A fitted model's guesses for known or invented materials (not simulated directly):

ML-r2SCAN+rVV10 shifted to the HSE06 gap predicts that monoclinic C$_8$F$_{20}$I$_4$N$_2$O$_2$Pb [No. 15] has a n$_∞$ of 1.69. ML-r2SCAN shifted to the HSE06 gap predicts that La3In5O12 [Ia-3d] has a n$_∞$ of 1.98. ML-r2SCAN shifted to the HSE06 gap predicts that monoclinic Rh$_5$CsO$_8$ [No. 12] has a n$_∞$ of 2.61. ML-r2SCAN shifted to the HSE06 gap predicts that Sr2LaYO5 [Pnma] has a n$_∞$ of 1.91. ML-r2SCAN+rVV10 shifted to the HSE06 gap gives triclinic Sn$_{22}$H$_{28}$N$_6$O$_8$Ca [No. 2] a n$_∞$ of 2.34. ML-r2SCAN+rVV10 shifted to the HSE06 gap gives trigonal GaGePSe [No. 156] a n$_∞$ of 2.97. ML-r2SCAN+rVV10 shifted to the HSE06 gap gives Te10H12Cl2O4 [P21/c] a n$_∞$ of 2.79. ML-r2SCAN shifted to the HSE06 gap gives tetragonal Ti$_2$Cu$_2$La$_2$Sr$_2$O$_{11}$ [No. 123] a n$_∞$ of 2.26. ML-r2SCAN+rVV10 shifted to the HSE06 gap predicts that triclinic C$_{17}$H$_{15}$NaF$_2$N$_2$O$_2$ [No. 2] has a n$_∞$ of 1.75. ML-r2SCAN shifted to the HSE06 gap + spin-orbit coupling predicts that triclinic BaBi$_6$O$_{20}$P$_4$ [No. 2] has a n$_∞$ of 2.05. ML-r2SCAN shifted to the HSE06 gap predicts that triclinic Al$_2$C$_4$SO$_{14}$ [No. 2] has a n$_∞$ of 1.575. ML-r2SCAN+U shifted to the HSE06 gap predicts that Sr2Fe2O5 [Ima2] has a n$_∞$ of 2.04.